Within ML-r2SCAN+U, SrZnNi₂F₈ (#65) is found to have a hydrostatic bulk modulus of 93 GPa.
K₆ZrI₁₀ (#2) was studied in ML-r2SCAN+rVV10, where its hydrostatic bulk modulus equals 9 GPa.
Within ML-r2SCAN, AlGaAg2Cl8 (P-42c) is found to have a hydrostatic bulk modulus of 13 GPa.
LaTiIn₂Ag₂ (#7) was studied in ML-r2SCAN, where its hydrostatic bulk modulus equals 72 GPa.
Y6AuTe5 (C2/m) was studied in ML-r2SCAN+rVV10, where its hydrostatic bulk modulus equals 62 GPa.
YMgZn₂Rh₁₆ (#194) was studied in ML-r2SCAN, where its hydrostatic bulk modulus equals 213 GPa.
Within ML-r2SCAN, PdPtGe (#189) is found to have a hydrostatic bulk modulus of 187 GPa.
Cu₄Rh₃Pd (#25) was studied in ML-r2SCAN, where its hydrostatic bulk modulus equals 201 GPa.
Zr₁₂V₆Si₂B₂₂Rh₃N₃ (#6) was studied in ML-r2SCAN, where its hydrostatic bulk modulus equals 234 GPa.
Within ML-r2SCAN, CoAgTa₂ (#123) is found to have a hydrostatic bulk modulus of 174 GPa.
Within ML-r2SCAN, Ta₈Ti₂Mn₅Pd₅ (#189) is found to have a hydrostatic bulk modulus of 189 GPa.
ScIr₂Ca₄ (#136) was studied in ML-r2SCAN, where its hydrostatic bulk modulus equals 52 GPa.